ML estimates for known or invented materials (not calculations):

[ML-r2SCAN+rVV10] monolayer PbI2 on ZrSiTe: unrelaxed W_sep = 0.19 J/m^2